# Values estimated by a neural network for possibly hypothetical materials (not simulated directly)

crystal & space group & case & method & remark & result \\
\hline
rhombohedral PdCoO2(01-15) with a cubic SrF2(110) overlayer & - & - & ML-r2SCAN+rVV10 & this method failed a lab check & work of separation per unit area 0.95 J m⁻² \\
tetragonal AlInAs2(100) [zincblende (110)] on a sillenite Bi12SiO20(110) substrate & - & - & ML-r2SCAN+rVV10 with HSE06 band edges & - & VBO (AlInAs2 relative to Bi12SiO20) 1.73 eV \\
amorphous Co43B26La15Mo16 & - & - & ML-r²SCAN & a learned potential made the glass & formation energy relative to the pure elements 0.00 eV/atom \\
Sr3AlP3 & Pnma, #62 & - & ML-r²SCAN & without LO-TO splitting & highest Γ-point phonon frequency 390 1/cm \\
Sr2Mg3H10 & C2/m, #12 & - & ML-r2SCAN+rVV10 & - & bulk modulus K 47.0 GPa \\
Hf9Sc2SiGe6C12 & C222, #21 & - & ML-r²SCAN & - & resistivity ρ at 300 K 21.3 μΩ cm \\
amorphous Sb28S27Te29Se16 & - & - & ML-r2SCAN+rVV10 & a learned potential made the glass & formation energy relative to the pure elements -0.07 eV/atom \\
MgAu3Cu2 & P4/mmm, #123 & - & ML-r²SCAN & - & plasma frequency 7.90 eV \\
VMo2Se2S4 & P3m1 & neutral S vacancy, S-rich & ML-r²SCAN & - & formation energy E_f 2.86 eV \\
amorphous aluminum silicon boron oxynitride (Al0.65Si0.26B0.09O1.375N0.17) & - & - & ML-r²SCAN & a learned potential made the glass & static dielectric constant 7.19 \\
amorphous Nb0.82Si0.18Ox & - & - & ML-r2SCAN+rVV10 & a learned potential made the glass & volumetric mass density 3.78 g/cc \\
Pu2CrHg3O5F7 & P21 & - & ML-r2SCAN+U & - & electron effective mass 19.5 m_e \\
Sm8BTe3As4 & P2/c & - & ML-r²SCAN & - & resistivity ρ at 300 K 41.7 μΩ cm \\
EuAg5 & P6/mmm & - & ML-PBEsol & - & resistivity ρ at 300 K 8.5 μΩ cm \\
MgNi2O4 & I41/a & - & ML-r2SCAN+U & - & average linear thermal expansion coefficient at 300 K 6.2 ppm/°C \\
amorphous S0.89Se0.07P0.04 & - & - & ML-r2SCAN+rVV10 & a learned potential made the glass & formation energy relative to the pure elements 0.03 eV/atom \\
CoPb & Pnma, #62 & Co_Pb + Pb_Co antisite pair, charge: 0 & ML-r²SCAN & - & close anti-site pair energy 1.94 eV \\
PbZr0.25Hf0.75O3/PbZr0.25Sn0.75O3 on AgNbO3(001) & - & - & an ML model of a dielectric-dependent hybrid+SOC & this method failed a lab check & VBO (PbZr0.25Hf0.75O3 relative to PbZr0.25Sn0.75O3) 0.27 eV \\
YSc6Ga9Ir8Pd5 & Imm2, #44 & - & ML-r²SCAN & - & bulk modulus K 163 GPa \\
KTaO3/LaScO3 heterojunction, (001) orientation, at the in-plane lattice constant of PrScO3 & - & - & an ML model of a dielectric-dependent hybrid+SOC & this method failed a lab check & CBO (LaScO3 relative to KTaO3) 2.51 eV \\
FeRuRh6 (104) & P4/mmm, #123 & - & ML-r²SCAN & - & work function 4.96 eV \\
Na2TiO3 & C2/c, #15 & - & ML-r²SCAN & - & κL (avg., isotopically pure, 300 K, r2SCAN-BTE) 5.8 W/mK \\
V9Ni2Ge & P-3c1, #165 & - & ML-r²SCAN & - & estimated Eg 0.00 eV \\
CaSiO3 & Pm-3m & O vacancy & ML-DD-RSH-CAM & further charges may be stable & (0/+) charge transition level above the VBM 5.06 eV \\